Estimated by a model fitted to DFT

ML-predicted HSE run on cubic In2O3, defect pair of an interstitial K atom and Zn at the In position finished: binding energy (positive if they attract) (between neutral defects) = 2.57 eV
ML-estimated HSE run on orthorhombic HfO2 in No. 29, defect pair of Te at the O position and La at the Hf position (remark: shallow levels aren't counted) finished: transition level above valence band (+1/-1) = 2.2 eV
ML-estimated HSE run on ZrO2 in P42/nmc, Hf migration by the interstitial mechanism, tetragonal, charge +4 finished: migration barrier = 2.77 eV
ML-predicted HSE run on orthorhombic Si2N2O in No. 36, defect pair of P at the Si position and As at the O position finished: binding energy (positive if they attract) (Fermi level at mid-gap) = 1.91 eV
surrogate HSE run on ZnO, defect pair of Sc at the Zn position and Ag at the Zn position finished: binding energy (positive if they attract) (Fermi level at the conduction band's bottom) = 0.58 eV
ML-HSE run on wurtzite BeO in No. 186, Sc–vacancy pair moving on the Be sublattice, q = -1 finished: migration barrier = 2.3 eV
estimated HSE run on alpha-Al2O3 in R-3c, P on O's site next to interstitial C (remark: shallow levels aren't counted) finished: transition level above valence band (+7/+5) = 0.61 eV
surrogate r²SCAN run on rutile GeO2 in No. 136, B diffusing interstitially, q = -1 finished: migration barrier = 1.68 eV